Estimates for ideal, clean interfaces

With ML-predicted r²SCAN+rVV10, we obtain for strontium molybdate(IV) (110) covered by nickel monoaluminide (110) (remark: this method has passed no lab check, and failed one on pairs that react) a work of separation of 1.5 J/m².
With ML-predicted r²SCAN+rVV10, we obtain for a CaGa$_{4}$O$_{7}$ (110) (C2/c)/KLaO$_{2}$ (10$\bar{1}$4) (R$\bar{3}$m) junction a work of separation of 1.7 J/m².
Calculations on a V$_{3}$B$_{2}$ (201) (P4/mbm)/potassium zinc fluoride (110) (Pm$\bar{3}$m) junction with ML-predicted r²SCAN+rVV10 (remark: this method failed a lab check: work of separation) yield a work of separation of 1.9 J/m².
Calculations on P213 ZrOS(100) on Fm-3m SrO(100) with ML-predicted r²SCAN+rVV10 yield a work of separation of 1.5 J/m².
With ML-predicted r²SCAN+rVV10, we obtain for calcium tungstate (112) covered by aluminum (001) (remark: this method failed a lab check: a work of adhesion's change between two substrates) a work of separation of 0.6 J/m².
Calculations on a diiridium phosphide (100) (Fm$\bar{3}$m)/nickel monoaluminide (110) (Pm$\bar{3}$m) junction with ML-predicted r²SCAN+rVV10 yield a work of separation of 5 J/m².
With ML-predicted r²SCAN+rVV10, we obtain for an Ag$_{3}$Sn (021) (Pmmn)/lanthanum copper oxysulfide (101) (P4/nmm) junction (remark: this method failed a lab check: work of separation) a work of separation of 0.8 J/m².
Calculations on a niobium ditelluride (10$\bar{1}$) (C2/m)/ruthenium (0001) (P6$_{3}$/mmc) junction with ML-predicted r²SCAN+rVV10 yield a work of separation of 1.8 J/m².
With ML-predicted r²SCAN+rVV10, we obtain for a nickel ditelluride (0001) (P$\bar{3}$m1)/gold (100) (Fm$\bar{3}$m) junction a work of separation of 1.3 J/m².
Calculations on a strontium pyroniobate (010) (Cmc2$_{1}$)/neodymium(III) sulfide (101) (Pnma) junction with ML-predicted r²SCAN+rVV10 yield a work of separation of 0.8 J/m².
With ML-predicted r²SCAN+rVV10, we obtain for an yttrium dihydride (111) (Fm$\bar{3}$m)/silicon (111) (Fd$\bar{3}$m) junction (remark: this method failed a lab check: work of separation) a work of separation of 2.8 J/m².
Calculations on Im-3m Nb(110) on P4/mmm Sr2Nb5O9(001) with ML-predicted r²SCAN+rVV10 yield a work of separation of 2.2 J/m².
Calculations on P63/mmc Tl(0001) on 4H SiC(0001)A with ML-predicted r²SCAN+rVV10 (remark: this method failed a lab check: work of separation) yield a work of separation of 1.9 J/m².
With ML-predicted r²SCAN+rVV10, we obtain for a tantalum disulfide (0001) (P6$_{3}$/mmc)/RbDyO$_{2}$ (10$\bar{1}$1) (R$\bar{3}$m) junction (remark: this method failed a lab check: work of separation) a work of separation of 0.5 J/m².
With ML-predicted r²SCAN+rVV10, we obtain for a beryllium selenide (110) (F$\bar{4}$3m)/zinc orthostannate (100) (Imma) [spinel (110)] junction a work of separation of 1.7 J/m².
Calculations on a CuAl (001) (C2/m)/TiPtGe (100) (F$\bar{4}$3m) junction with ML-predicted r²SCAN+rVV10 (remark: this method failed a lab check: work of separation) yield a work of separation of 3.1 J/m².
With ML-predicted r²SCAN+rVV10, we obtain for a tungsten diphosphide (010) (Cmc2$_{1}$)/lead bromide (001) (Pnma) junction (remark: this method failed a lab check: work of separation) a work of separation of 0.3 J/m².
With ML-predicted r²SCAN+rVV10, we obtain for a copper dialuminide (110) (I4/mcm)/cesium fluoride (110) (Fm$\bar{3}$m) junction (remark: this method failed a lab check: work of separation) a work of separation of 0.9 J/m².
Calculations on a tantalum disulfide (0001) (P6$_{3}$/mmc)/copper aluminum oxide (11$\bar{2}$0) (P6$_{3}$/mmc) junction with ML-predicted r²SCAN+rVV10 (remark: this method failed a lab check: work of separation) yield a work of separation of 0.7 J/m².
With ML-predicted r²SCAN+rVV10, we obtain for a copper germanide (001) (Pmmn)/nickel monosilicide (011) (Pnma) junction a work of separation of 2.4 J/m².
With ML-predicted r²SCAN+rVV10, we obtain for a molybdenum phosphide (10$\bar{1}$0) (P$\bar{6}$m2)/MgPSe$_{3}$ (0001) (R$\bar{3}$) junction (remark: this method failed a lab check: work of separation) a work of separation of 0.3 J/m².
Calculations on a dirhodium phosphide (100) (Fm$\bar{3}$m)/antimony trisulfide (101) (Pnma) junction with ML-predicted r²SCAN+rVV10 (remark: this method failed a lab check: work of separation) yield a work of separation of 2.9 J/m².
Calculations on an aluminum niobate (001) (C2/m)/germanium dioxide (110) (P4$_{2}$/mnm) junction with ML-predicted r²SCAN+rVV10 yield a work of separation of 1.1 J/m².
With ML-predicted r²SCAN+rVV10, we obtain for an indium (001) (I4/mmm)/pentaniobium trisilicide (110) (I4/mcm) junction a work of separation of 2.7 J/m².
With ML-predicted r²SCAN+rVV10, we obtain for a Ta$_{3}$Al$_{2}$C (100) (P4$_{1}$32)/hafnium disilicide (010) (Cmcm) junction a work of separation of 4 J/m².
With ML-predicted r²SCAN+rVV10, we obtain for a lanthanum tristannide (110) (Pm$\bar{3}$m)/HfIr$_{3}$ (111) (Pm$\bar{3}$m) junction a work of separation of 3 J/m².
With ML-predicted r²SCAN+rVV10, we obtain for a barium metasilicate (001) (P2$_{1}$2$_{1}$2$_{1}$)/CuBS$_{2}$ (101) (I$\bar{4}$2d) junction a work of separation of 0.9 J/m².
With ML-predicted r²SCAN+rVV10, we obtain for a tantalum nitride (10$\bar{1}$0) (P$\bar{6}$2m)/HoTl (111) (Pm$\bar{3}$m) junction a work of separation of 3.4 J/m².
Calculations on a ditungsten carbide (101) (Pbcn)/lead fluoride (111) (Fm$\bar{3}$m) junction with ML-predicted r²SCAN+rVV10 (remark: this method failed a lab check: work of separation) yield a work of separation of 1.5 J/m².
Calculations on I4/mmm Hf3Te2(001) on Im-3m Cs(110) with ML-predicted r²SCAN+rVV10 yield a work of separation of 0.6 J/m².
Calculations on Fm-3m PtSn2(110) on P-4m2 CdZnTe2(100) [zincblende (110)] with ML-predicted r²SCAN+rVV10 (remark: this method failed a lab check: work of separation) yield a work of separation of 0.6 J/m².
With ML-predicted r²SCAN+rVV10, we obtain for a Pt$_{3}$Ge (211) (I4/mcm)/tin dioxide (101) (P4$_{2}$/mnm) junction (remark: this method failed a lab check: work of separation) a work of separation of 1.6 J/m².